Sc4Co3Ir (R-3m) by ML-r2SCAN -> B/G 1.66
R-3m Ti5Al2C3(0001) on P63/mmc BaAgSb(0001) by ML-r²SCAN+rVV10 -> interface dipole Δ 3.08 eV
W3Sn (Cmcm) by ML-LDA -> elastic modulus 250 GPa
Zn7Mo6O24 (P-1) by ML-r²SCAN+U -> elastic constant C44 22.9 GPa
Th2Ir2O7 (Fd-3m) by ML-r2SCAN -> elastic constant C12 180 GPa
Rb3Zn3Cu3P14 (P-421c) by ML-r²SCAN shifted to the HSE06 gap -> direct-transition absorption onset at α = 10 × 10⁴ cm⁻¹ 2.63 eV
Rb2BeF4 (Pnma) by ML-r²SCAN shifted to the HSE06 gap -> estimated excess of the optical onset over the energy gap 0.267 eV
Cs2BaV2O7 (R-3m) by ML-r²SCAN shifted to the HSE06 gap -> long-wavelength refractive index 1.84
BaYPd2Sn4 (Amm2) by ML-r2SCAN -> N(E_F) including spin-orbit coupling 0.378 per eV per atom
YSc2Ti9PS19 (P3m1) by ML-r2SCAN -> electronic DOS g(E_F) 0.391 per eV per atom
CaRh6SiSb3 (P-6m2) by ML-r2SCAN -> R at λ = 650 nm 51.5 %
KTl2ScF6 (Fm-3m) by ML-r2SCAN -> bandgap (r2SCAN, SOC not included) 5.00 eV
Mg14HfSn (Amm2) by ML-r2SCAN -> transverse speed of sound 2.78 km s⁻¹
La5Cr4O16 (P-4) by ML-r²SCAN+U -> spontaneous magnetization 0.228 T
Rb2AuGaH6 (Cm) by ML-r2SCAN -> splitting of the top two valence bands 0.266 eV
CaScAu4Al2 (R-3m) by ML-r2SCAN -> minimum unscreened plasma energy over polarizations 4.58 eV
Ge2S3 (P21/m), at 300 K by ML-r²SCAN+rVV10 -> four-phonon scattering as a percentage of all scattering of heat-carrying phonons 7.4
Y2ScAl3Cu4Pd12 (P4/mmm) by ML-r2SCAN -> imaginary part of the interband dielectric function at 2 eV 17.8
Sr8CSi2O14 (C2) by ML-r2SCAN -> mean polar LO phonon energy 45.4 meV
Ti4CoInN2 (P-6m2) by ML-r2SCAN -> energy of the lowest plasmon mode 14.0 eV
SmCu4B4 (I41/acd) by ML-r2SCAN -> R at λ = 450 nm 43.8 %
BaMnMoO6 (P21/m) by ML-r²SCAN+U -> calculated density 5.15 g/cm³
YScNb3V3Si (Fmm2) by ML-r2SCAN -> N(E_F) including spin-orbit coupling 0.85 per eV per atom
As2Te2S (C2/c) by ML-r²SCAN+rVV10 -> vibrational contribution to the free energy at 298 K -46 meV atom⁻¹